Calculated results with some random noise added

monoclinic HfO2, S_O-V_Hf complex; approximate HSE06 (remark: S_O–v_Hf(0) can rearrange into a lower defect; S_O–v_Hf can rearrange into a lower defect; the host may rearrange around v_Hf(0)); binding energy (positive if they attract) (S_O(0) + v_Hf(0) → S_O–v_Hf(0)): 7.09 eV